ML estimates for materials that may not exist:

amorphous Fe0.58Ta0.09Si0.29P0.04 / ML-r2SCAN (remark: a learned potential made the glass; the modulus is about 15% above a fully relaxed glass's) / Young's modulus E: 168 GPa
amorphous Hf79Se15Zr6 oxide / ML-r2SCAN+rVV10 (remark: a learned potential made the glass) / Young's modulus E: 130 GPa
amorphous Sc0.52Hf0.33Ti0.15O1.74 / ML-r2SCAN+rVV10 (remark: a learned potential made the glass) / Young's modulus E: 140 GPa
amorphous Co0.72Ni0.1Fe0.07B0.11 / ML-r2SCAN (remark: a learned potential made the glass; the modulus is about 15% above a fully relaxed glass's) / Young's modulus E: 157 GPa
amorphous Sn0.79Al0.11Zn0.05In0.05O1.87 / ML-r2SCAN+rVV10 (remark: a learned potential made the glass) / Young's modulus E: 131 GPa
amorphous Pb0.76Si0.2Ga0.04O1.22 / ML-r2SCAN+rVV10 (remark: a learned potential made the glass) / Young's modulus E: 34.8 GPa
amorphous W0.56La0.14Sb0.05Se0.25 / ML-r2SCAN+rVV10 (remark: a learned potential made the glass) / Young's modulus E: 86 GPa
amorphous Co79Hf10Al9Si2 / ML-r2SCAN (remark: a learned potential made the glass; the modulus is about 15% above a fully relaxed glass's) / Young's modulus E: 150 GPa
amorphous Zr0.62Ti0.26Ta0.12O2.06 / ML-r2SCAN+rVV10 (remark: a learned potential made the glass) / Young's modulus E: 130 GPa
amorphous P10Se81Te9 / ML-r2SCAN+rVV10 (remark: a learned potential made the glass) / Young's modulus E: 13.3 GPa
amorphous P0.08Te0.09Se0.83 / ML-r2SCAN+rVV10 (remark: a learned potential made the glass) / Young's modulus E: 13.1 GPa
amorphous silicon gallium aluminum oxynitride (Ga/(Si+Ga+Al) = 0.2, Al/(Si+Ga+Al) = 0.15, N/(N+O) = 0.5) / ML-r2SCAN+rVV10 (remark: a learned potential made the glass) / Young's modulus E: 159 GPa
amorphous B82H13N5 at 2.446 g/cm³ / ML-r2SCAN+rVV10 (remark: a learned potential made the glass) / Young's modulus E: 371 GPa
amorphous Zn0.06Sb0.39P0.1Se0.45 / ML-r2SCAN+rVV10 (remark: a learned potential made the glass) / Young's modulus E: 24.0 GPa
amorphous As0.21Te0.51S0.28 / ML-r2SCAN+rVV10 (remark: a learned potential made the glass) / Young's modulus E: 17.8 GPa
amorphous Fe80Y20 oxide / ML-r2SCAN+rVV10 (remark: a learned potential made the glass) / Young's modulus E: 105 GPa
amorphous hafnium scandium oxynitride (Sc/(Hf+Sc) = 0.5, N/(N+O) = 0.22) / ML-r2SCAN+rVV10 (remark: a learned potential made the glass) / Young's modulus E: 150 GPa
amorphous Co0.55Fe0.38Ta0.07 / ML-r2SCAN (remark: a learned potential made the glass; the modulus is about 15% above a fully relaxed glass's) / Young's modulus E: 163 GPa
amorphous Hf0.63Ba0.37O1.63 / ML-r2SCAN+rVV10 (remark: a learned potential made the glass) / Young's modulus E: 80 GPa
amorphous Se0.09S0.91 / ML-r2SCAN+rVV10 (remark: a learned potential made the glass) / Young's modulus E: 10.6 GPa
amorphous Li0.91Nb0.09O0.68 / ML-r2SCAN+rVV10 (remark: a learned potential made the glass) / Young's modulus E: 77 GPa
amorphous silicon calcium lanthanum aluminum oxynitride (Ca/(Si+Ca+La+Al) = 0.23, La/(Si+Ca+La+Al) = 0.2, Al/(Si+Ca+La+Al) = 0.07, N/(N+O) = 0.19) / ML-r2SCAN+rVV10 (remark: a learned potential made the glass) / Young's modulus E: 90 GPa
amorphous Al0.45Mg0.36Ga0.19O1.32 / ML-r2SCAN+rVV10 (remark: a learned potential made the glass) / Young's modulus E: 129 GPa
amorphous silicon barium lanthanum oxynitride (Ba/(Si+Ba+La) = 0.17, La/(Si+Ba+La) = 0.07, N/(N+O) = 0.16) / ML-r2SCAN+rVV10 (remark: a learned potential made the glass) / Young's modulus E: 75 GPa
amorphous Bi0.86Te0.14O1.57 / ML-r2SCAN+rVV10 (remark: a learned potential made the glass) / Young's modulus E: 39.9 GPa
amorphous Si0.4Hf0.4Al0.2O1.9 / ML-r2SCAN+rVV10 (remark: a learned potential made the glass) / Young's modulus E: 101 GPa
amorphous Sn0.57W0.26Si0.17O2.26 / ML-r2SCAN+rVV10 (remark: a learned potential made the glass) / Young's modulus E: 78 GPa
amorphous Sn0.43Hf0.3Zn0.27O1.73 / ML-r2SCAN+rVV10 (remark: a learned potential made the glass) / Young's modulus E: 126 GPa
amorphous In0.67Ga0.23Sn0.1O1.55 / ML-r2SCAN+rVV10 (remark: a learned potential made the glass) / Young's modulus E: 112 GPa
amorphous Al83Y10La7 oxide / ML-r2SCAN+rVV10 (remark: a learned potential made the glass) / Young's modulus E: 136 GPa
amorphous Ga0.13As0.36Sb0.22S0.29 / ML-r2SCAN+rVV10 (remark: a learned potential made the glass) / Young's modulus E: 34.6 GPa
amorphous Ti0.31Zr0.29Ta0.26Lu0.14O2.06 / ML-r2SCAN+rVV10 (remark: a learned potential made the glass) / Young's modulus E: 116 GPa